{"formula": "Fe4AlSb2", "sg": "I4/mcm", "xc": "ML-DFT (r2SCAN)", "Drude plasma energy ħΩ_p [eV]": 3.22}
{"formula": "Sr16Si4Ge3C", "sg": "P3m1", "xc": "ML-DFT (r2SCAN)", "Drude plasma energy ħΩ_p [eV]": 0.74}